Predictions of a model fitted to DFT:

With ML-r2SCAN, we obtain for cubic Ta$_{3}$CrPd$_{2}$C in Fd$\bar{3}$m a states at Fermi level of 0.534 per eV per atom.

Calculations on orthorhombic CsGeTaO$_{5}$ in Pnma with ML-r2SCAN yield an isochoric specific heat at 298 K of 0.327 J/(g K).

With ML-r2SCAN, we obtain for Au2GeMoO6 in Pccn a mean sound speed of 2.26 km/s.

With ML-r2SCAN, we obtain for tetragonal Sr$_{3}$La$_{5}$ZrGa$_{4}$Pt$_{6}$ in I4/mmm a formation energy with spin-orbit coupling of -0.94 eV/atom.

With ML-r2SCAN, we obtain for orthorhombic In$_{2}$CrS$_{4}$ in Imma a volume of 21.9 Å³/atom.

Calculations on rhombohedral CaMg$_{2}$AuIn$_{4}$ in R$\bar{3}$m with ML-r2SCAN yield a lowest plasmon of 11.3 eV.

Calculations on orthorhombic NiGaO$_{3}$ in Ibca with ML-r2SCAN+U yield a minimum lattice thermal conductivity of 1.84 W/(m K).

Calculations on tetragonal La$_{5}$Si$_{2}$Sb in I4/mcm with ML-r2SCAN yield a resistivity times mean free path along best axis of 33.8 ×10⁻¹⁶ Ω m².